Surrogate-model predictions

{"compound": "Fd-3m YRh2(111) on Im-3m Na(110)", "method": "ML-estimated r2SCAN+rVV10", "work of separation [J/m²]": 1.35}
{"compound": "Li2O (111) (Fm-3m)/ZnSnF6 (01-12) (R-3) stack", "method": "ML-estimated r2SCAN+rVV10", "work of separation [J/m²]": 0.42}
{"compound": "I4/mcm CoSn2(100) on P63/mcm Y5Si3(10-10)", "method": "ML-estimated r2SCAN+rVV10", "work of separation [J/m²]": 2.48}
{"compound": "TaNi2 (110) (I4/mmm)/LaCd (110) (Pm-3m) stack", "method": "ML-estimated r2SCAN+rVV10", "work of separation [J/m²]": 2.92}
{"compound": "Ti2AlC (0001) (P63/mmc)/BaCO3 (001) (Pnma) stack", "method": "ML-estimated r2SCAN+rVV10", "remark": "this method failed a lab check: work of separation", "work of separation [J/m²]": 1.04}
{"compound": "Bi (01-12) (R-3m)/CuInTe2 (110) (I-42d) stack", "method": "ML-estimated r2SCAN+rVV10", "remark": "this method failed a lab check: work of separation", "work of separation [J/m²]": 0.35}
{"compound": "Ni3Sn4 (001) (C2/m)/PtTe2 (0001) (P-3m1) stack", "method": "ML-estimated r2SCAN+rVV10", "work of separation [J/m²]": 0.96}
{"compound": "P213 CoSi(111) on P63/mmc Ta4AlC3(0001)", "method": "ML-estimated r2SCAN+rVV10", "work of separation [J/m²]": 5.01}